Calculated results with some random noise added

| Crystal | Symmetry | System | Theory | Remark | Result |
|---|---|---|---|---|---|
| monoclinic HfO2 | P2_1/c | substitutional In on the Hf site neighboring substitutional C on the O site | approximate hybrid DFT (HSE06) | the host may rearrange around C_O–In_Hf(+5) | transition level above valence band (+5/+3) 2.4 eV |
| cubic diamond (C) | - | Mg-vacancy complex | approximate hybrid DFT (HSE06) | Mg_C–v_C(-3) may not be converged; Mg_C–v_C(-4) may not be converged | transition level above valence band (-3/-4) 5.13 eV |
| alpha-Al2O3 | - | oxygen–aluminum divacancy | approximate hybrid DFT (HSE06) | the host may rearrange around v_Al–v_O(+2) | transition level above valence band (+2/+1) 0.85 eV |
| h-BN | P6_3/mmc | vacant N site neighboring substitutional Si on the B site | approximate hybrid DFT (HSE06) | - | transition level above valence band (+2/+1) 1.14 eV |